Estimates from a network trained on simulations (not simulated directly):

Crystal & Space group & Case & Theory & Remark & Result \\
\hline
SnAg$_{2}$CaBr$_{6}$ & R$\bar{3}$, #148 & - & ML-HSE06 & - & predicted energy gap 3.43 eV \\
W$_{5}$Li$_{4}$O$_{17}$ & P$\bar{1}$, #2 & - & ML-r²SCAN & - & isotopically pure average lattice thermal conductivity at 300 K (r2SCAN, BTE) 2.44 W/(m K) \\
Na2PbUTe4 & P2/m & (001) surface, from the bulk band edges & ML-r2SCAN+rVV10 & - & IP 3.61 eV \\
La$_{0.58}$Si$_{0.31}$Al$_{0.09}$Sc$_{0.02}$O$_{1.66}$ glass & - & - & ML-r²SCAN & a learned potential made the glass & per-atom formation energy -3.47 eV per atom \\
film of Pb(001) on ZnO(10$\bar{1}$0) (wurtzite structure) & - & - & ML-r2SCAN+rVV10 & this method failed a lab check & separation work 0.74 J/m^2 \\
NbTi$_{3}$B$_{4}$ & Pm, #6 & - & ML-r²SCAN & - & ħω_p 4.13 eV \\
BaPtBiAs & Cmcm & - & ML-r2SCAN+rVV10 & - & predicted energy gap 0.00 eV \\
Cd$_{2}$SiS$_{4}$ & I$\bar{4}$2m, #121 & - & ML-HSE06 & - & high-frequency dielectric constant ε$_{∞}$ 4.74 \\